Estimates for ideal, clean interfaces

pyrochlore Bi2Ru2O7(110)/tetragonal Sn(100) was studied in ML-predicted r2SCAN+rVV10, where its separation work equals 1.54 J/m^2. tetragonal NbP(001)/cubic CuI(110) was studied in ML-predicted r2SCAN+rVV10 (remark: this method failed a lab check: work of separation), where its separation work equals 1.86 J/m^2. Li(110)/Zr-terminated orthorhombic perovskite-structured CaZrO3(010) was studied in ML-predicted r2SCAN+rVV10 (remark: this method failed a lab check: a work of adhesion's change between two substrates), where its ideal work of separation (W_sep) equals 1.19 J/m^2. tetragonal K2MgH4(001)/cubic K2Se(111) was studied in ML-predicted r2SCAN+rVV10, where its separation work equals 0.21 J/m^2. Within ML-predicted r2SCAN+rVV10, F-43m TiNiSn(100) on Pnma CaH2(001) is found to have a separation work of 1.68 J/m^2. Within ML-predicted r2SCAN+rVV10, orthorhombic Sr2SnS4(100)/orthorhombic LiB3O5(100) is found to have a separation work of 0.69 J/m^2. Within ML-predicted r2SCAN+rVV10, Nb(110) on WSi-ended W5Si3(110) (W5Si3 structure) (remark: this method has passed no lab check, and failed one on pairs that react) is found to have an ideal work of separation (W_sep) of 4.77 J/m^2. fcc Pt(100)/β-W(100) was studied in ML-predicted r2SCAN+rVV10, where its separation work equals 6.08 J/m^2. Ba(110)/scheelite-structured PbWO4(001) was studied in ML-predicted r2SCAN+rVV10 (remark: this method failed a lab check: a work of adhesion's change between two substrates), where its ideal work of separation (W_sep) equals 1.26 J/m^2. Within ML-predicted r2SCAN+rVV10, tetragonal Zr2Ni(101)/orthorhombic LiC(101) (remark: this method failed a lab check: work of separation) is found to have a separation work of 1.91 J/m^2. Within ML-predicted r2SCAN+rVV10, rhombohedral Y2C(10-14)/hexagonal Co(0001) is found to have a separation work of 2.82 J/m^2. Pm-3m ZrRu(110) on P-3m1 BaMg2Sb2(10-11) was studied in ML-predicted r2SCAN+rVV10 (remark: this method failed a lab check: work of separation), where its separation work equals 1.61 J/m^2. tetragonal BiOI(001)/M-LiTa3O8(110) was studied in ML-predicted r2SCAN+rVV10, where its separation work equals 0.14 J/m^2. hexagonal Ru2B3(10-11)/α-Ta(110) was studied in ML-predicted r2SCAN+rVV10, where its separation work equals 5.9 J/m^2. Pmn21 WTe2(001) on P63/mmc Mo2GaC(10-12) was studied in ML-predicted r2SCAN+rVV10, where its separation work equals 1.1 J/m^2. Within ML-predicted r2SCAN+rVV10, cubic ScAs(100)/orthorhombic CaCl2(110) (remark: this method failed a lab check: work of separation) is found to have a separation work of 0.47 J/m^2. Fm-3m Ir(110) on Ia-3 La2O3(110) was studied in ML-predicted r2SCAN+rVV10 (remark: this method failed a lab check: work of separation), where its separation work equals 2.26 J/m^2. orthorhombic Ti3B4(001)/L12 ThRh3(100) was studied in ML-predicted r2SCAN+rVV10, where its separation work equals 5.36 J/m^2. L12 ScRh3(100)/TiSi2(010) [Cmcm] was studied in ML-predicted r2SCAN+rVV10, where its separation work equals 5.3 J/m^2. tetragonal CuInSe2(101)/tetragonal InGaAs2(100) [zincblende (110)] was studied in ML-predicted r2SCAN+rVV10, where its separation work equals 0.67 J/m^2. Tl(0001)/rock salt-structured MgO(110) was studied in ML-predicted r2SCAN+rVV10 (remark: this method failed a lab check: a work of adhesion's change between two substrates), where its ideal work of separation (W_sep) equals 0.92 J/m^2. Au(001)/C40-structured TaSi2(0001) was studied in ML-predicted r2SCAN+rVV10 (remark: this method has passed no lab check, and failed one on pairs that react), where its ideal work of separation (W_sep) equals 2.96 J/m^2. Fm-3m Cu(111) on P-3m1 BaMg2Sb2(0001) was studied in ML-predicted r2SCAN+rVV10 (remark: this method failed a lab check: work of separation), where its separation work equals 1.47 J/m^2. I4/mcm Mo5Si3(110) on R-3c Ni3C(01-12) was studied in ML-predicted r2SCAN+rVV10, where its separation work equals 4.82 J/m^2.